Surrogate-model predictions

When interstitial Co next to interstitial O in monoclinic HfO2 (space group P21/c) is calculated with ML-HSE06, the pair binding energy for Co<sub>i</sub><sup>0</sup> + O<sub>i</sub><sup>-2</sup> → (Co<sub>i</sub>–O<sub>i</sub>)<sup>-2</sup> (positive = bound) is 0.39 eV.
When a copper–sodium defect pair (Cu<sub>i</sub>–Na<sub>i</sub>) in α-quartz silica (space group P3<sub>2</sub>21, trigonal) is calculated with ML-HSE06, the pair binding energy for Cu<sub>i</sub><sup>+1</sup> + Na<sub>i</sub><sup>+1</sup> → (Cu<sub>i</sub>–Na<sub>i</sub>)<sup>+2</sup> (positive = bound) is -0.97 eV.
We ran surrogate HSE06 on a silicon–zinc defect pair (Si<sub>Hf</sub>–Zn<sub>Zr</sub>) in HfZrO<sub>4</sub> (HZO) (space group Pc, monoclinic) (an ordered alloy) and found that its pair binding energy for neutral defects (positive = bound) is 1.03 eV.
We ran ML-predicted HSE06 on O on C's site next to Sc on Si's site in 4H-SiC (space group P63mc) and found that its pair binding energy for O<sub>C</sub><sup>0</sup> + Sc<sub>Si</sub><sup>-1</sup> → (O<sub>C</sub>–Sc<sub>Si</sub>)<sup>-1</sup> (positive = bound) is 1.57 eV.
When Ca on Ga's site next to Hf on Ga's site in wurtzite GaN (space group P63mc) is calculated with ML-HSE06, the pair binding energy for neutral defects (positive = bound) is 3.28 eV.
We ran ML-estimated HSE06 on an aluminum–scandium defect pair (Al<sub>Ga</sub>–Sc<sub>Ga</sub>) in β-gallium(III) oxide and found that its pair binding energy for Al<sub>Ga</sub><sup>0</sup> + Sc<sub>Ga</sub><sup>0</sup> → (Al<sub>Ga</sub>–Sc<sub>Ga</sub>)<sup>0</sup> (positive = bound) is 0.02 eV.
When Ba on Ga's site next to C on As's site in zinc-blende GaAs (space group F-43m) is calculated with ML-predicted HSE06, the pair binding energy for Ba<sub>Ga</sub><sup>-1</sup> + C<sub>As</sub><sup>-1</sup> → (Ba<sub>Ga</sub>–C<sub>As</sub>)<sup>-2</sup> (positive = bound) is 0.11 eV.
When a sodium–yttrium defect pair (Na<sub>Al</sub>–Y<sub>Al</sub>) in θ-aluminum oxide is calculated with ML-predicted HSE06, the pair binding energy for neutral defects (positive = bound) is 0.38 eV.
We ran estimated HSE06 on a phosphorus–manganese defect pair (P<sub>Si</sub>–Mn<sub>i</sub>) in diamond cubic silicon and found that its pair binding energy for Fermi energy at mid-gap (positive = bound) is -0.28 eV.
When Ca on Si's site next to Li on Si's site in beta-Si3N4 (space group P63/m) is calculated with ML-HSE06, the pair binding energy for Ca<sub>Si</sub><sup>-2</sup> + Li<sub>Si</sub><sup>-1</sup> → (Ca<sub>Si</sub>–Li<sub>Si</sub>)<sup>-3</sup> (positive = bound) is 0.2 eV.
We ran estimated HSE06 on a nitrogen–phosphorus defect pair (N<sub>O</sub>–P<sub>Mg</sub>) in rock-salt magnesium oxide and found that its pair binding energy for N<sub>O</sub><sup>0</sup> + P<sub>Mg</sub><sup>+3</sup> → (N<sub>O</sub>–P<sub>Mg</sub>)<sup>+3</sup> (positive = bound) is 1.03 eV.
When an indium–hydrogen defect pair (In<sub>B</sub>–H<sub>i</sub>) in h-boron nitride (space group P6<sub>3</sub>/mmc, hexagonal) is calculated with surrogate HSE06, the pair binding energy for In<sub>B</sub><sup>0</sup> + H<sub>i</sub><sup>+1</sup> → (In<sub>B</sub>–H<sub>i</sub>)<sup>+1</sup> (positive = bound) is 1.3 eV.